ML estimates for possibly hypothetical materials

ML-r2SCAN gives melt-quenched amorphous silicon boron calcium oxynitride (B/(Si+B+Ca) = 0.23, Ca/(Si+B+Ca) = 0.1, N/(N+O) = 0.15) (remark: a learned potential made the glass) a static dielectric constant of 5.20.
ML-r²SCAN with HSE06's shift gives melt-quenched amorphous Sc0.82Zr0.18O1.59 (remark: a learned potential made the glass; this method failed a lab check) an estimated Tauc gap of 5.29 eV.
ML-r2SCAN gives Na4RuO4 in No. 4 a hole mass of 23.6 m_e.
ML-r2SCAN gives the (001) surface of Ba8Ag24Ge35Sb5 in No. 5 a work function of 3.91 eV.